Estimated by a model fitted to DFT

I4/mcm Ta2B(101) on Fd-3m LiZn(111)
functional: surrogate r²SCAN+rVV10
work of separation: 2.87 J/m²